Values estimated by a neural network for known or invented materials (not calculations):

Crystal & Symmetry & Theory & Remark & Result \\
\hline
InGaAs (75% In)/In0.8125Al0.1875As0.3125P0.6875 heterostructure (substrate: In0.43Ga0.57As(001)) & - & ML-HSE06+SOC & this method failed a lab check & CBM of In0.8125Al0.1875As0.3125P0.6875 relative to In0.75Ga0.25As 0.53 eV \\
AgBe2GaTe4(310) surface & I4132 & ML-r2SCAN+rVV10 & - & VBM depth below vacuum 5.37 eV \\
Ca3Ni6Ge2 & Im-3m & ML-HSE06 & - & estimated VBM–CBM gap 0.00 eV \\
ordered Ba0.2Ca0.8Te & C2221 & ML-r2SCAN and r2SCAN+rVV10 & - & total (electronic + ionic) dielectric constant 12.0 \\
Rb3TlS3(100) surface & C2/m & ML-r2SCAN+rVV10 & - & VBM depth below vacuum 3.93 eV \\
HgCdSe (37.5% Hg)/Hg0.5625Zn0.4375S0.8125Te0.1875 heterostructure (substrate: InP(001)) & - & ML-HSE06+SOC & this method failed a lab check & CBM of Hg0.5625Zn0.4375S0.8125Te0.1875 relative to Hg0.375Cd0.625Se 0.22 eV \\
crystalline HfZrN2–a-SiO2 interface & - & ML-r2SCAN & a learned potential made the glass & unrelaxed work of adhesion 0.79 J/m² \\
LaScO3/PbSnO3 heterostructure (substrate: Ba0.5Sr0.5ZrO3(001)) & - & an ML model of a dielectric-dependent hybrid+SOC & this method failed a lab check & VBM of LaScO3 relative to PbSnO3 -0.49 eV \\
Mg4Ti12B2N9(10-10) surface & P31m & ML-r2SCAN & - & WF 3.38 eV \\
Ac2AtIO2 & P21/c & ML-r2SCAN & - & formation energy -2.99 eV atom⁻¹ \\
Ge24Si17Hf18W41 glass & - & ML-r2SCAN+rVV10 & a learned potential made the glass & elastic modulus 167 GPa \\
Mg3Rh4Zn4 & Immm & ML-r2SCAN & - & estimated VBM–CBM gap 0.00 eV \\
Ba13Hf6HgTe2O28 & P-1 & ML-HSE06 & - & estimated VBM–CBM gap 2.41 eV \\
MgFeOS & P63mc & ML-r2SCAN & - & G-modulus 37.9 GPa \\
CdTe(001)/Ti3Rh5 interface & - & ML-r2SCAN & - & interface energy 0.95 J/m² \\
P-3m1 MgI2(0001) on Pm-3m KZnF3(100), fit 4 & - & ML-r2SCAN+rVV10 with HSE06 band edges & - & VBM of MgI2 relative to KZnF3 1.09 eV \\
BaY4P3 & P4/mmm & ML-r2SCAN & - & G-modulus 30.6 GPa \\
TiSi2(010) (Fddd) on top of cubic AgBr(111) & - & ML-r2SCAN+rVV10 & this method failed a lab check & interface separation energy 1.43 J/m² \\
monoclinic NiPS3(001) deposited on cubic InP(111)B & - & ML-r2SCAN+rVV10 with HSE06 band edges & - & VBM of NiPS3 relative to InP -1.78 eV \\
Ga12Sn36S52 glass & - & ML-r2SCAN & a learned potential made the glass & total dielectric constant (electronic + ionic) 23.1 \\
tetragonal SnO(001) deposited on cubic InP(110) & - & ML-r2SCAN+rVV10 with HSE06 band edges & - & VBM of SnO relative to InP 0.62 eV \\
P-3m1 NiTe2(0001) on P63/mmc WSe2(0001) & - & ML-r2SCAN+rVV10 with HSE06 band edges & this method failed a lab check & electron injection barrier 0.85 eV \\
Nb3Se & P4/nmm & ML-r2SCAN & - & room-temperature resistivity 40.8 μΩ·cm \\
Ca2SiMoO7 & P3m1 & ML-r2SCAN & - & total (electronic + ionic) dielectric constant 11.1 \\